Approximate values from a learned model for materials that may not exist (not first-principles results)

We ran ML-r2SCAN+rVV10 with HSE06 band edges on a P2₁/m ZrSe₃(001)/Pm-3m LaAlO₃(110) junction, fit 2 and found that its valence band offset of the film with respect to the substrate is 1.39 eV. We ran ML-r2SCAN+rVV10 with HSE06 band edges on a Fm-3m Xe(111)/Fm-3m MgSe(100) junction and found that its valence band offset of the film with respect to the substrate is -2.87 eV. When a P6₃mc CdS(10-10)/R-3m NaLuS₂(0001) junction, fit 2 is calculated with ML-r2SCAN+rVV10 with HSE06 band edges, the valence band offset of the film with respect to the substrate is -1.19 eV. When a P-4m2 InGaSb₂(100) [zincblende (110)]/R-3m RbLaO₂(10-14) junction is calculated with ML-r2SCAN+rVV10 with HSE06 band edges, the valence band offset of the film with respect to the substrate is 1.89 eV. When a C2/m BaBiO₃(111)/F-43m GaP(110) junction is calculated with ML-r2SCAN+rVV10 with HSE06 band edges, the valence band offset of the film with respect to the substrate is -0.15 eV. When a P2₁/m V₂O₅(001)/Pm-3m KMgF₃(100) junction is calculated with ML-r2SCAN+rVV10 with HSE06 band edges, the valence band offset of the film with respect to the substrate is -0.56 eV. We ran ML-r2SCAN+rVV10 with HSE06 band edges on a R-3m RbDyS₂(0001)/I4₁/a NbO₂(100) junction (remark: 4f levels left out) and found that its valence band offset of the film with respect to the substrate is 0.77 eV. When a Cc Cu₂GeS₃(010)/Fd-3m Si(111) junction is calculated with ML-r2SCAN+rVV10 with HSE06 band edges, the valence band offset of the film with respect to the substrate is -0.10 eV. When a R-3c GaF₃(0001)/Fm-3m ZrO₂(111) junction is calculated with ML-r2SCAN+rVV10 with HSE06 band edges, the valence band offset of the film with respect to the substrate is -3.24 eV. When an I-42m Ag₂BaGeS₄(110)/Pnma Sb₂Se₃(100) junction is calculated with ML-r2SCAN+rVV10 with HSE06 band edges, the valence band offset of the film with respect to the substrate is 0.79 eV. When R-3m Al4C3(0001) on F-43m GaAs(111)B, fit 2 is calculated with ML-r2SCAN+rVV10 with HSE06 band edges, the valence band offset of the film with respect to the substrate is -0.82 eV. We ran ML-r2SCAN+rVV10 with HSE06 band edges on Pnnm FeSe2(010) on P31c Si3N4(10-10) and found that its valence band offset of the film with respect to the substrate is 1.08 eV. We ran ML-r2SCAN+rVV10 with HSE06 band edges on Pnma BeAl2O4(101) on F-43m BeSe(110) and found that its valence band offset of the film with respect to the substrate is -3.25 eV. We ran ML-r2SCAN+rVV10 with HSE06 band edges on a P3₁21 GaAsO₄(0001)/P-3m1 Pr₂O₃(01-11) junction, fit 3 (remark: 4f levels left out) and found that its valence band offset of the film with respect to the substrate is -2.07 eV. When a Cmc2₁ Bi₂GeO₅(100)/F-43m GaAs(100) junction is calculated with ML-r2SCAN+rVV10 with HSE06 band edges, the valence band offset of the film with respect to the substrate is -2.69 eV. When a F-43m GaSb(110)/Imma Zn₂SnO₄(001) [spinel (100)] junction is calculated with ML-r2SCAN+rVV10 with HSE06 band edges, the valence band offset of the film with respect to the substrate is 2.64 eV. When an I4₁/a SrWO₄(101)/F-43m SiC(110) junction is calculated with ML-r2SCAN+rVV10 with HSE06 band edges, the valence band offset of the film with respect to the substrate is -2.94 eV. We ran ML-r2SCAN+rVV10 with HSE06 band edges on a P4/nmm LiOH(001)/R-3m RbSmSe₂(0001) junction, fit 2 (remark: 4f levels left out) and found that its valence band offset of the film with respect to the substrate is -4.44 eV. When an I4/mmm KAgO(211)/Fm-3m LiF(100) junction, fit 2 is calculated with ML-r2SCAN+rVV10 with HSE06 band edges, the valence band offset of the film with respect to the substrate is 4.49 eV. We ran ML-r2SCAN+rVV10 with HSE06 band edges on an I4₁/amd TiO₂(101)/Fd-3m Ge(110) junction, fit 2 and found that its valence band offset of the film with respect to the substrate is -3.35 eV. When a F-43m VFeSb(110)/P4/nmm BaHCl(001) junction is calculated with ML-r2SCAN+rVV10 with HSE06 band edges, the valence band offset of the film with respect to the substrate is 2.42 eV. When a Pnma GdGaO₃(100)/Fm-3m SrO(100) junction is calculated with ML-r2SCAN+rVV10 with HSE06 band edges (remark: 4f levels left out), the valence band offset of the film with respect to the substrate is -1.46 eV. We ran ML-r2SCAN+rVV10 with HSE06 band edges on a P2/c Lu₂WO₆(001)/P6₃mc KSnAs(10-10) junction and found that its valence band offset of the film with respect to the substrate is -4.38 eV. We ran ML-r2SCAN+rVV10 with HSE06 band edges on a Fm-3m SrF₂(110)/P2/c MgWO₄(110) junction and found that its valence band offset of the film with respect to the substrate is -1.81 eV. When a P4/nmm PrOCl(001)/F-43m ScPtSb(110) junction is calculated with ML-r2SCAN+rVV10 with HSE06 band edges (remark: 4f levels left out), the valence band offset of the film with respect to the substrate is -4.41 eV. When a F-43m GaP(110)/Pm-3m SrTiO₃(100) junction is calculated with ML-r2SCAN+rVV10 with HSE06 band edges, the valence band offset of the film with respect to the substrate is 2.18 eV. When Fm-3m CsF(100) on I-42d CuAlS2(110) is calculated with ML-r2SCAN+rVV10 with HSE06 band edges, the valence band offset of the film with respect to the substrate is -1.76 eV. We ran ML-r2SCAN+rVV10 with HSE06 band edges on P4/nmm LaOCl(001) on Cmc21 ZrGeTe4(010), fit 2 and found that its valence band offset of the film with respect to the substrate is -3.11 eV. We ran ML-r2SCAN+rVV10 with HSE06 band edges on a Pmn2₁ Cu₃PSe₄(010)/Fm-3m PbSe(111) junction and found that its valence band offset of the film with respect to the substrate is -0.91 eV. When Pm-3m Na3OCl(100) on I4/mmm CsAuCl3(112) is calculated with ML-r2SCAN+rVV10 with HSE06 band edges, the valence band offset of the film with respect to the substrate is -0.33 eV. When a P4₂/mnm MgF₂(100)/Pm-3m Sr₃BiN(110) junction, fit 2 is calculated with ML-r2SCAN+rVV10 with HSE06 band edges, the valence band offset of the film with respect to the substrate is -7.25 eV. When a Fd-3m Co₃O₄(111)/I4/mmm Bi₂O₂Se(112) junction, fit 3 is calculated with ML-r2SCAN+rVV10 with HSE06 band edges, the valence band offset of the film with respect to the substrate is -0.60 eV.